Neural-network predictions for known or invented materials:

Within ML-r2SCAN meta-GGA, Al3Ga on amorphous HfO2 with 2 O/nm² between them (remark: a learned potential made the glass; this method failed a lab check) is found to have an effective work function of 3.60 eV.